A fitted model's guesses for possibly hypothetical materials (not calculations).

formula	symmetry	system	method	remark	result
BeSeO3·H2O	#19	-	ML-HSE06	-	predicted energy band gap 6.5 eV
Al0.375In0.625As/Al0.25In0.75As interface on a (110) In0.2Ga0.8As substrate	-	-	ML-HSE06 with spin–orbit coupling	this method failed a lab check	valence band offset E_v(In0.625Al0.375As) − E_v(In0.75Al0.25As) -0.1 eV
Cu(S) alloy at 400 K	-	-	ML-r2SCAN	-	free energy of grain boundary segregation -1.0 eV
Al4Sb3P	P-43m	(100) surface, from the bulk band edges	ML-HSE06	-	ionization energy 5.5 eV